Surrogate-model predictions

Ca(001)/rock salt-structured HfN(001) by ML-r2SCAN+rVV10 (remark: this method has passed no lab check, and failed one on pairs that react) => ideal work of separation 1.4 J/m²
Pmn21 WTe2(001) on Pnma Cr3C(001) by ML-r2SCAN+rVV10 => ideal work of separation 1.9 J/m²
α-Th(110)/skutterudite IrAs3(110) interface by ML-r2SCAN+rVV10 (remark: this method failed a lab check: work of separation) => ideal work of separation 3.7 J/m²
defect chalcopyrite ZnIn2Te4(100)/half-Heusler DyNiSb(100) interface by ML-r2SCAN+rVV10 => ideal work of separation 1.3 J/m²
hexagonal MnBi(10-10)/tetragonal ZrS(001) interface by ML-r2SCAN+rVV10 => ideal work of separation 0.4 J/m²
Cmcm TiSi2(021) on C2/m Y2Si2O7(110) by ML-r2SCAN+rVV10 (remark: this method failed a lab check: work of separation) => ideal work of separation 0.9 J/m²
trigonal Ti6O(0001)/trigonal SrSb2O6(11-20) interface by ML-r2SCAN+rVV10 (remark: this method failed a lab check: work of separation) => ideal work of separation 5.6 J/m²
AlB2-type ThNi2(10-11)/tetragonal Pd4Se(110) interface by ML-r2SCAN+rVV10 => ideal work of separation 3.8 J/m²